NbH2 on BAs(001)
functional: ML-DFT (r2SCAN)
interfacial energy γ: 1.06 J m⁻²

a-(SiO<sub>2</sub>)<sub>0.78</sub>(Nb<sub>2</sub>O<sub>5</sub>)<sub>0.195</sub>(B<sub>2</sub>O<sub>3</sub>)<sub>0.024</sub>
functional: ML-r2SCAN+rVV10
remark: a learned potential made the glass
mass per unit volume: 2.85 g cm⁻³

Cs3Np2PuSe6 (C2/m)
functional: ML-r2SCAN+rVV10
effective mass of electrons: 7.3 m0

lithium terbium polyphosphate (#2)
functional: ML-DFT (r2SCAN)
high-frequency dielectric constant ε<sub>∞</sub> (r2SCAN): 2.63

thorium cerium oxide ThCeO<sub>4</sub> (P2/c, no. 13), N atom occupying an O lattice site
functional: an ML model of the study of a defect (r2SCAN, against HSE06's band edges)
remark: further charges may be stable
formation energy of the defect with the Fermi level at mid-gap, under growth conditions that favour it: 2.48 eV

lanthanum scandium oxide La<sub>2</sub>ScO<sub>3</sub> (Immm, no. 71)
functional: ML-DFT (r2SCAN)
ΔE<sub>f</sub>: -3.06 eV atom⁻¹

titanium rhenium oxide Ti<sub>3</sub>ReO (Imma, no. 74), (110) slab
functional: ML-DFT (r2SCAN)
surface formation energy: 2.13 J m⁻²

Ba<sub>5</sub>Ge<sub>2</sub>As(411) slab (I4/mcm, no. 140)
functional: ML-DFT (r2SCAN)
surface formation energy: 0.52 J m⁻²

barium nickel oxide Ba<sub>4</sub>NiO<sub>5</sub> (P4/nmm, no. 129)
functional: ML-r2SCAN+U
ΔE<sub>f</sub>: -2.48 eV atom⁻¹

Mo4RhGa (I422)
functional: ML-DFT (r2SCAN)
incompressibility: 256 GPa

RhO<sub>2</sub>/diamond(001) contact
functional: ML-DFT (r2SCAN)
interfacial energy γ: 2.19 J m⁻²

Cu<sub>2</sub>CdSnSe<sub>3</sub>S (Cm, no. 8), In atom occupying a Sn lattice site
functional: ML-hybrid DFT (HSE06)
remark: further charges may be stable
donor level (+/0) above E<sub>v</sub>: 0.01 eV

Lu<sub>2</sub>Al<sub>4</sub>ZnCuAs<sub>2</sub>O<sub>7</sub> (P-4m2, no. 115)
functional: ML-DFT (r2SCAN)
incompressibility: 139 GPa

amorphous SiO2/HfO2 with an oxide layer of 50% Al and 50% Li
functional: ML-DFT (r2SCAN)
remark: a learned potential made the glass; this method failed a lab check; the HfO2 is largely crystalline
change in threshold voltage: -0.511 V

Sc<sub>3</sub>CoC<sub>4</sub>/3C-SiC(110) contact
functional: ML-DFT (r2SCAN)
interfacial energy γ: 1.86 J m⁻²

Si<sub>3</sub>NiGe<sub>73</sub> (R-3m, no. 166)
functional: ML-DFT (r2SCAN)
effective mass of electrons: 0.181 m0

Pnma LaCrO3(100)/Fd-3m ZnAl2O4(100) interface
functional: ML-r2SCAN+rVV10
remark: this method failed a lab check
work of separation (WoS): 4.05 J m⁻²

nickel osmium oxide Ni<sub>27</sub>Os<sub>2</sub>O<sub>30</sub> (P-1, no. 2)
functional: ML-r2SCAN+U
incompressibility: 203 GPa

mercury strontium sulfide HgSrS<sub>2</sub> (I-42d, no. 122)
functional: ML-r2SCAN+rVV10
ΔE<sub>f</sub>: -1.22 eV atom⁻¹

MgGeC<sub>2</sub> (Pna2<sub>1</sub>, no. 33), Li atom occupying a Mg lattice site
functional: ML-r2SCAN with HSE06 band edges
remark: further charges may be stable
acceptor ionization energy (0/-): 0.36 eV

P63/m Si3N4(0001) on Pnma CaZrO3(010)
functional: ML-r2SCAN+rVV10
remark: this method failed a lab check
work of separation (WoS): 3.00 J m⁻²

GaAs/Mg<sub>0.125</sub>Cd<sub>0.875</sub>S, strained to InP (001)
functional: ML-HSE06+SOC
remark: this method failed a lab check
CBM of Cd<sub>0.875</sub>Mg<sub>0.125</sub>S relative to GaAs: -0.07 eV

a-(TiO<sub>2</sub>)<sub>0.415</sub>(HfO<sub>2</sub>)<sub>0.366</sub>(La<sub>2</sub>O<sub>3</sub>)<sub>0.146</sub>(Nb<sub>2</sub>O<sub>5</sub>)<sub>0.073</sub>
functional: ML-r2SCAN+rVV10
remark: a learned potential made the glass
energy of formation ΔE<sub>f</sub>: -3.53 eV atom⁻¹

Mg3ZnCr6O12 (Pn-3)
functional: ML-r2SCAN+U and HSE06
electronic contribution to the dielectric constant: 4.25

Zr<sub>2</sub>Rh/GaN(0001) contact
functional: ML-r2SCAN with HSE06 band edges
remark: this method failed a lab check
electron injection barrier: 0.79 eV

Sr2CuO3 (Immm), O migration by the vacancy mechanism, charge: -2, path: the easiest
functional: ML-r2SCAN on a learned potential's paths
migration barrier E<sub>m</sub>: 1.16 eV

Bi<sub>2</sub>MgO<sub>6</sub>(100) [P4<sub>2</sub>/mnm] grown on ScTaO<sub>4</sub>(010) [P2/c]
functional: ML-r2SCAN+rVV10
remark: this method failed a lab check
work of separation (WoS): 1.22 J m⁻²

largely disordered Os3La on amorphous Al2O3
functional: ML-DFT (r2SCAN)
remark: a learned potential made the glass; this method failed a lab check
eWF: 3.53 eV

Ca-Ga compound Ca<sub>4</sub>Ga (I4/m, no. 87)
functional: ML-DFT (r2SCAN)
plasma frequency ω<sub>p</sub>: 2.83 eV

Ba<sub>4</sub>TmH<sub>2</sub>BrO<sub>5</sub> (Cm, no. 8)
functional: ML-r2SCAN+D4
average lattice thermal conductivity κ<sub>L</sub> at 300 K without isotope scattering (Boltzmann transport equation, r2SCAN): 1.94 W/m-K

MnCr2Se4 (Fd-3m)
functional: ML-HSEsol
remark: without LO-TO splitting
highest Γ-point phonon frequency: 292 cm⁻¹

sodium platinum hydride Na<sub>2</sub>PtH<sub>6</sub> (Fm-3m, no. 225), Na self-interstitial
functional: ML-r2SCAN with HSE06 band edges
remark: further charges may be stable
donor level (+/0) above E<sub>v</sub>: 4.45 eV